Estimates, from a fitted model

# ML-estimated formation enthalpy per atom [eV/atom]; ML-estimated hardness [GPa]
Na4Cr3MoO14 [P2_12_12_1, #19]: -1.91 2.02
Sr2AsF [Fd-3m, #227]: -2.37 3.15
CeP5 [P2_1/m, #11]: -0.68 4.94
HfAl1.1Zn1.9: -0.41 3.83
Zr2CeO6: -3.73 9.5
YTi3I [Pnma, #62]: -0.49 3.52
CsCo5: 0.12 2.68
Ti2Fe3Ge: -0.48 11.3
Ce(SeLi)3: -1.73 2.16
GaBe13: -0.02 10.1
Na3PtN3F16: -1.56 0.87
Ba3SiSb2O8: -2.66 4.11
Lu4Cr3: -0.01 2.97
Cd3Ru2S7: -0.54 3.49
MgZn: -0.12 2.44
KNi3: 0.08 3.26